Estimates, from a fitted model

Columns: ML-estimated electron effective mass [m₀]; ML-estimated Debye temperature θ_D [kelvins]; ML-estimated coefficient of linear thermal expansion [10⁻⁶/K]
ZnCo2Te4 | 0.75, 240, 13.2
Zn₀.₉₅Cd₀.₀₅Se | 0.14, 270, 7.9
Pb₀.₉₇Ca₀.₀₃Te | 0.057, 169, 20.4
LaMgAsO | 0.43, 362, 12.4
Zn₃TeS₂ | 0.18, 288, 7.7
Zn₃.₁Cd₀.₉Se₄ | 0.13, 247, 7.4
Al0.92Ga0.08P | 0.38, 515, 3.8
K₂CdCl₄ | 0.54, 197, 29.4
cubic ordered Al₀.₅Ga₀.₅Sb [#216] | 0.11, 281, 5.6
KSe | 0.47, 188, 32.3
Rb₂Na₃Dy₄Cl₁₇ | 2.8, 185, 26.8
Ag0.99Cu0.01Te8In5 | 0.11, 163, 9.8
Mg3AlInO6 | 0.37, 597, 7.8
HgAs₂ | 0.21, 166, 17.7
Ni1.305Zn0.145In1.1Sn0.45O4 | 0.27, 454, 9.3
Pb₀.₉₈₇Lu₀.₀₁₃Te | 0.055, 168, 20.3
Ba₂P₂SiSe₉ | 0.9, 183, 15.9
Cd1.14Ca0.01In1.7Sn0.15O4 | 0.22, 357, 8.4
Rb2Mg3Se4 | 0.28, 209, 21.4
cubic Pb₀.₉₈Eu₀.₀₂Se [#225] | 0.052, 165, 19.3
Ge₀.₄Hf₀.₆O₂ | 0.8, 534, 4.8
monoclinic GeBi [#12] | 0.16, 162, 15.9
monoclinic Rb₃AlP₂ [#14] | 0.32, 181, 27.7
LiCrCl₄ | 3.0, 262, 25.6